Q: What does ML-DFT (r2SCAN) give for intermetallic ZrIr3Mg2 (P4/mmm, No. 123)?
A: The ρλ figure of merit along the worst transport axis is 14.7 ×10⁻¹⁶ Ω m².

Task: estimate the ML-DFT (r2SCAN) result for intermetallic Mg7Ga2Zn2 (P4/nmm, No. 129).
Answer: ρλ figure of merit along the worst transport axis 16.5 ×10⁻¹⁶ Ω m²

Q: What does ML-r2SCAN+rVV10 give for La6As5Se (C2/m)?
A: The ρλ figure of merit along the worst transport axis is 42.1 ×10⁻¹⁶ Ω m².

Task: estimate the ML-DFT (r2SCAN) result for Al5Ge3 (I4/mmm).
Answer: ρλ figure of merit along the worst transport axis 11.2 ×10⁻¹⁶ Ω m²

Q: What does ML-r2SCAN+rVV10 give for HfSiIrPd2S7 (P2_1/m, No. 11)?
A: The ρλ figure of merit along the worst transport axis is 170 ×10⁻¹⁶ Ω m².

Task: estimate the ML-DFT (r2SCAN) result for ZnCa4GaN2 (zinc calcium gallium nitride) (P-6m2, No. 187).
Answer: ρλ figure of merit along the worst transport axis 266 ×10⁻¹⁶ Ω m²

Task: estimate the ML-DFT (r2SCAN) result for intermetallic Fe9PdRe2 (P4/mmm, No. 123).
Answer: ρλ figure of merit along the worst transport axis 22.3 ×10⁻¹⁶ Ω m²

Task: estimate the ML-r2SCAN+rVV10 result for Na4Ag3Br10 (sodium silver bromide) (I4/mmm, No. 139).
Answer: ρλ figure of merit along the worst transport axis 309 ×10⁻¹⁶ Ω m²